Learned estimates of DFT results for possibly hypothetical materials (not first-principles results)

BCa<sub>2</sub>Co<sub>5</sub> (I4/mcm), (321) surface plane | ML-DFT-r2SCAN | E<sub>surf</sub> 1.30 J/m2
monolayer SnS on Nb(110) | ML-r2SCAN+rVV10 | unrelaxed W<sub>sep</sub> 4.46 J/m2
MnF<sub>4</sub> (manganese tetrafluoride) (I4<sub>1</sub>md), paired F-on-Mn and Mn-on-F antisites, charge: 0 | ML-r2SCAN+U | defect formation energy E<sub>form</sub> of a closely spaced antisite pair 6.16 eV
Mn5VCoMoIr8 (Cm), (120) surface | ML-DFT-r2SCAN | vacuum work function 4.59 eV
KNbO3/Sr0.5Pb0.5HfO3 on AgNbO3(001) | an ML model of a dielectric-dependent hybrid + spin-orbit coupling (remark: this method failed a lab check) | conduction band offset (second layer relative to the first layer) 1.96 eV
As<sub>16</sub>Be<sub>7</sub>Ge<sub>2</sub>SiSn<sub>7</sub> (P1), temperature: 300 | ML-r2SCAN+rVV10 | average lattice thermal conductivity κ<sub>L</sub> at 300 K without isotope scattering (Boltzmann transport equation, r2SCAN) 18.7 W/m·K
crystalline Zr<sub>3</sub>NbN<sub>4</sub>/a-ZrO<sub>2</sub> interface | ML-DFT-r2SCAN (remark: a learned potential made the glass; this method failed a lab check) | effective work function (EWF) 3.48 eV
NbTe<sub>3</sub> (P2<sub>1</sub>/m) | ML-DFT-HSE06 | estimated bandgap energy 0.00 eV
a-Si–Y–Mg–Sc–O (15.1 at.% Si, 12.4 at.% Y, 8.1 at.% Mg, 3.1 at.% Sc and 61.4 at.% O) | an ML model of a learned potential | mass density (ρ) 3.66 g/cm³
Sc<sub>3</sub>In/InP(100) metal-semiconductor junction | ML-DFT-r2SCAN | interfacial energy -1.72 J/m2
amorphous SiO2/HfO2 with an oxide layer of 50% Ge and 50% Sr | ML-DFT-r2SCAN (remark: a learned potential made the glass; this method failed a lab check; the HfO2 is largely crystalline) | ΔV<sub>T</sub> -0.633 V
NiSnYb (P-62m) | ML-DFT (LDA) | shear modulus 43.7 GPa